{"formula": "ScHg3SbRu2Pt", "sg": "Fm-3m", "xc": "ML-r²SCAN", "intrinsic resistivity at 300 K [μΩ cm]": 42.9}
{"formula": "orthorhombic LuTa2C3", "sg": "Immm", "xc": "ML-r²SCAN", "intrinsic resistivity at 300 K [μΩ cm]": 25.7}
{"formula": "rhombohedral Sr3Ho8S3", "sg": "R-3m", "xc": "ML-r²SCAN", "intrinsic resistivity at 300 K [μΩ cm]": 118}
{"formula": "monoclinic Y8CuGa2", "sg": "C2/m", "xc": "ML-r²SCAN", "intrinsic resistivity at 300 K [μΩ cm]": 163}
{"formula": "triclinic Ag2Bi2O3", "sg": "P-1", "xc": "ML-r²SCAN", "intrinsic resistivity at 300 K [μΩ cm]": 45.4}
{"formula": "NiRhZn2", "sg": "Fm-3m", "xc": "ML-r²SCAN", "intrinsic resistivity at 300 K [μΩ cm]": 3.84}
{"formula": "ZnIn5N6", "sg": "P321", "xc": "ML-PBEsol", "intrinsic resistivity at 300 K [μΩ cm]": 46.0}
{"formula": "orthorhombic ScPdGa2", "sg": "Cmcm", "xc": "ML-r²SCAN", "intrinsic resistivity at 300 K [μΩ cm]": 22.1}
{"formula": "orthorhombic Ca6ScGe7Ru6C3", "sg": "Cmm2", "xc": "ML-r²SCAN", "intrinsic resistivity at 300 K [μΩ cm]": 57}
{"formula": "Hf4GeCl3", "sg": "P63/mmc", "xc": "ML-r²SCAN", "intrinsic resistivity at 300 K [μΩ cm]": 73}
{"formula": "orthorhombic Mg5Rh6Ga", "sg": "Immm", "xc": "ML-r²SCAN", "intrinsic resistivity at 300 K [μΩ cm]": 5.2}
{"formula": "tetragonal LuFe2GaGe", "sg": "I4mm", "xc": "ML-PBEsol", "intrinsic resistivity at 300 K [μΩ cm]": 35.1}
{"formula": "orthorhombic Ta6Nb3PbS7", "sg": "Pmma", "xc": "ML-r²SCAN", "intrinsic resistivity at 300 K [μΩ cm]": 92}
{"formula": "monoclinic Cr5ZnC5", "sg": "C2/m", "xc": "ML-r²SCAN", "intrinsic resistivity at 300 K [μΩ cm]": 81}
{"formula": "orthorhombic BaIrAl2", "sg": "Cmcm", "xc": "ML-r²SCAN", "intrinsic resistivity at 300 K [μΩ cm]": 30.8}
{"formula": "monoclinic Sc42OsSe8S22", "sg": "C2/m", "xc": "ML-PBEsol", "intrinsic resistivity at 300 K [μΩ cm]": 111}
{"formula": "W3SiN6", "sg": "P-6m2", "xc": "ML-r²SCAN", "intrinsic resistivity at 300 K [μΩ cm]": 42.0}
{"formula": "cubic ZnNi3S4", "sg": "Pm-3n", "xc": "ML-r²SCAN", "intrinsic resistivity at 300 K [μΩ cm]": 42.2}
{"formula": "orthorhombic VMn8Si2B9", "sg": "Cmcm", "xc": "ML-PBEsol", "intrinsic resistivity at 300 K [μΩ cm]": 53}
{"formula": "Ba4Sn3Bi9Pd3Au", "sg": "P3m1", "xc": "ML-r²SCAN", "intrinsic resistivity at 300 K [μΩ cm]": 87}
{"formula": "Sr6Zn49Si6Pd12Au2", "sg": "R-3m", "xc": "ML-r²SCAN", "intrinsic resistivity at 300 K [μΩ cm]": 38.3}
{"formula": "orthorhombic Ca2Er4Ga18NiAg4", "sg": "Cmcm", "xc": "ML-r²SCAN", "intrinsic resistivity at 300 K [μΩ cm]": 33.5}
{"formula": "triclinic Zr2ScGa2Ge3", "sg": "P-1", "xc": "ML-r²SCAN", "intrinsic resistivity at 300 K [μΩ cm]": 29.1}
{"formula": "hexagonal CoNiP", "sg": "P-62m", "xc": "ML-PBEsol", "intrinsic resistivity at 300 K [μΩ cm]": 37.9}